Estimated by a model fitted to DFT

Crystal  Case  Theory  Binding energy with pair and constituents neutral [eV]
polar orthorhombic HfO2  S_O-Si_Hf complex  surrogate HSE06  1.74